Approximate values: calculated results with some random noise added.

For an oxygen divacancy (V_{O}–V_{O}) in o-HfO2 (Pca2_1), the association energy (V_{O}[−1] + V_{O}[−1] -> (V_{O}-V_{O})[−2], positive if bound) at the approximate HSE06 level of theory is about 0.21 eV.
If approximate PBE0 is used for the titanium–aluminum complex (Ti_{Hf}–Al_{Zr}) in HfZrO4 (Pc, ordered alloy phase), the resulting association energy (Al_{Zr}[0] + Ti_{Hf}[0] -> (Al_{Zr}-Ti_{Hf})[0], positive if bound) is about 0.22 eV.
With the approximate HSE06 functional, the association energy (Fermi energy at the valence band edge, positive if bound) for the boron–boron complex (B_{Si}–B_{Si}) in 3C-SiC (F-43m) works out to 0.9 eV.
Density functional theory with approximate PBE0 puts the association energy (Mg_{Ga}[−1] + V_{Ga}[−3] -> (Mg_{Ga}-V_{Ga})[−4], positive if bound) for the vacancy–magnesium complex (V_{Ga}–Mg_{Ga}) in β-Ga2O3 (remark: Mg_Ga–v_Ga(-4) may not be converged; Mg_Ga–v_Ga can rearrange into a lower defect; v_Ga can rearrange into a lower defect) at about -0.6 eV.
The approximate r2SCAN association energy (Ga_{Al}[0] + H_{i}[−1] -> (Ga_{Al}-H_{i})[−1], positive if bound) for the hydrogen–gallium complex (H_{i}–Ga_{Al}) in corundum (Al2O3) is about 0.30 eV.
Density functional theory with approximate PBE0 puts the association energy (F_{O}[+1] + Li_{Ga}[+1] -> (F_{O}-Li_{Ga})[+2], positive if bound) for the lithium–fluorine complex (Li_{Ga}–F_{O}) in monoclinic Ga2O3 at about 0.29 eV.
Next is the titanium–tin complex (Ti_{In}–Sn_{In}) in bixbyite In2O3 (Ia-3), where approximate HSE06 puts the association energy (Fermi energy at mid-gap, positive if bound) at about -0.55 eV.
Q: What is the approximate r2SCAN association energy (As_{C}[+1] + P_{C}[+1] -> (As_{C}-P_{C})[+2], positive if bound) for As on C's site next to P on C's site in C (Fd-3m)? A: about -2.92 eV.
For the vacancy–silicon complex (V_{Ga}–Si_{In}) in CuAu-type InGaAs2 (ordered alloy phase) (remark: Si_In–v_Ga can rearrange into a lower defect; v_Ga can rearrange into a lower defect), the association energy (Si_{In}[+1] + V_{Ga}[−3] -> (Si_{In}-V_{Ga})[−2], positive if bound) expected from approximate HSE06 is 0.7 eV.
Modelling the vacancy–yttrium complex (V_{O}–Y_{La}) in A-type La2O3 with approximate r2SCAN, one finds that the association energy (Y_{La}[0] + V_{O}[+2] -> (Y_{La}-V_{O})[+2], positive if bound) is about 0.23 eV.
Approximate r2SCAN predicts the association energy (F_{S}[0] + Re_{Mo}[+1] -> (F_{S}-Re_{Mo})[+1], positive if bound) for the rhenium–fluorine complex (Re_{Mo}–F_{S}) in 2H-MoS2 (P6_3/mmc) (remark: the donor level of Re_Mo is probably too deep) to be about 0.17 eV.
The table lists the approximate r2SCAN association energy (S_{O}[0] + V_{O}[0] -> (S_{O}-V_{O})[0], positive if bound) for the vacancy–sulfur complex (V_{O}–S_{O}) in monoclinic Ga2O3 as 0.11 eV.
